a-SiO$_{2}$/a-HfO$_{2}$ (oxide layer: 50% Yb + 50% Lu, 10.9×10¹⁴ cations/cm²) was studied in ML-r²SCAN (remark: a learned potential made the glass; this method failed a lab check; the HfO2 is largely crystalline), where its threshold shift equals -0.267 V. Al on Mg's site in Mg3N2 (space group Ia-3) (in the growth that favours it most) was studied in ML-r²SCAN with HSE06 band edges (remark: further charges may be stable), where its formation energy with Fermi level in mid gap equals -0.60 eV. Within ML-r²SCAN and r²SCAN+rVV10, SnAs2Se3S3 (space group R3) is found to have an electronic permittivity of 8.0. a cubic ZnGa$_{2}$O$_{4}$(111)/rhombohedral AgInO$_{2}$(01$\bar{1}$2) heterostructure was studied in ML-r²SCAN+rVV10 with HSE06 band edges, where its valence offset (film less substrate) equals -0.90 eV. Within ML-r²SCAN+rVV10, CaAlAsSe (space group #160) is found to have a hole mass of 0.63 m_e. Mg15Hf48MnN16 (space group Fmm2) was studied in ML-r²SCAN, where its predicted band gap equals 0.00 eV. I-42m Cu2CdSnS4(001) on Pbcn AlTaO4(010) was studied in ML-r²SCAN+rVV10 (remark: this method failed a lab check), where its work of separation equals 0.70 J/m². Pm-3m SrTl(110) on Fm-3m MgS(100), fit 2 was studied in ML-r²SCAN+rVV10 with HSE06 band edges (remark: this method failed a lab check), where its electron barrier equals 0.94 eV. Within ML-r²SCAN, Al2CTe (space group P41212) (at 300 K) is found to have an isotopically pure lattice thermal conductivity of 13.7 W/(m K). Within ML-r²SCAN+U, Mn2As5O16 (space group P-43m) is found to have a hole mass of 12.3 m_e. Within ML-r²SCAN, the (114) surface of Y3Zn8 (space group Immm) is found to have a surface energy of 1.24 J/m². Hf2B (space group P63/mmc) was studied in ML-r²SCAN, where its predicted band gap equals 0.00 eV.